Machine-learning estimates, not calculations

formula & theory & remark & result \\
\hline
C15 YPt2 (111) with a cubic Pd13Te3 (111) overlayer & estimated r²SCAN+rVV10 & - & interface separation energy 4.06 J/m2 \\
orthorhombic TcP3 (100) with an AlB2-type YSi2 (10-11) overlayer & estimated r²SCAN+rVV10 & this method failed a lab check: work of separation & interface separation energy 1.81 J/m2 \\
film of TiAl (101) on rock salt-structured TaN (110) & estimated r²SCAN+rVV10 & this method has passed no lab check, and failed one on pairs that react & work of interfacial separation per unit area 3.81 J/m2 \\
orthorhombic ScAlO3 (100) with a monoclinic ScNbO4 (110) overlayer & estimated r²SCAN+rVV10 & - & interface separation energy 1.78 J/m2 \\
tetragonal AgTaF6 (001) with a cubic Bi4Si3O12 (110) overlayer & estimated r²SCAN+rVV10 & - & interface separation energy 0.62 J/m2 \\
α-Pt2Si (101) with a CsCl-type LiTl (100) overlayer & estimated r²SCAN+rVV10 & - & interface separation energy 2.43 J/m2 \\
rhombohedral Cs2O (0001) with a cubic ScPt3 (111) overlayer & estimated r²SCAN+rVV10 & this method failed a lab check: work of separation & interface separation energy 0.71 J/m2 \\
cubic Gd2O3 (110) with a C15 ZrW2 (110) overlayer & estimated r²SCAN+rVV10 & this method failed a lab check: work of separation & interface separation energy 2.81 J/m2 \\
Pm-3m Fe4N(110) on Pnma YScO3(100) & estimated r²SCAN+rVV10 & this method failed a lab check: work of separation & interface separation energy 2.07 J/m2 \\
orthorhombic RuP2 (010) with a hcp Tl (0001) overlayer & estimated r²SCAN+rVV10 & this method failed a lab check: work of separation & interface separation energy 1.21 J/m2 \\
Pm-3m BaMoO3(110) on C2/m Ti8Se3(001) & estimated r²SCAN+rVV10 & - & interface separation energy 2.52 J/m2 \\
loellingite FeAs2 (010) with a rhombohedral Al2O3 (01-12) overlayer & estimated r²SCAN+rVV10 & - & interface separation energy 0.5 J/m2 \\